Estimated by a model fitted to DFT

## PdCoO2(01-12)/In(101) stack
estimated r2SCAN+rVV10 results
work of separation: 1.59 J/m²

## SiO2(001) [P41212]/CaTe(100) stack
estimated r2SCAN+rVV10 results
work of separation: 1.11 J/m²

## Ba2In2O5(100)/BaZrO3(100) stack
estimated r2SCAN+rVV10 results
work of separation: 1.92 J/m²

## MgPd(110)/ZrS2(0001) stack
estimated r2SCAN+rVV10 results
remark: this method failed a lab check: work of separation
work of separation: 1.19 J/m²

## K(110) in contact with MoSi2(001)
estimated r2SCAN+rVV10 results
remark: this method has passed no lab check, and failed one on pairs that react
work of separation: 1.05 J/m²

## LuMg(110)/Cu2CdGeTe4(001) stack
estimated r2SCAN+rVV10 results
remark: this method failed a lab check: work of separation
work of separation: 1.95 J/m²

## CuAu3(100)/ZnAl2Se4(001) stack
estimated r2SCAN+rVV10 results
remark: this method failed a lab check: work of separation
work of separation: 1.45 J/m²

## R-3m Sr3V2O8(01-12) on Pnna SnWO4(010)
estimated r2SCAN+rVV10 results
work of separation: 0.54 J/m²

## TiAl(110)/Ag(110) stack
estimated r2SCAN+rVV10 results
work of separation: 2.43 J/m²

## TaB2(10-11)/NaInSe2(10-14) stack
estimated r2SCAN+rVV10 results
remark: this method failed a lab check: work of separation
work of separation: 0.9 J/m²

## RhTe(10-10)/TiIr3(100) stack
estimated r2SCAN+rVV10 results
work of separation: 3.11 J/m²

## F-43m ZnS(110) on P4/nmm LaCuOS(001)
estimated r2SCAN+rVV10 results
work of separation: 0.77 J/m²

## Au(110)/Sr2Nb2O7(010) stack
estimated r2SCAN+rVV10 results
remark: this method failed a lab check: work of separation
work of separation: 0.69 J/m²

## Mn2Au(001)/Tm(10-11) stack
estimated r2SCAN+rVV10 results
work of separation: 3.02 J/m²

## NbAs2(20-1)/NbRh3(100) stack
estimated r2SCAN+rVV10 results
work of separation: 3.58 J/m²

## Pb2ZrTiO6(100) [perovskite (110)]/LaLuO3(100) stack
estimated r2SCAN+rVV10 results
work of separation: 2.73 J/m²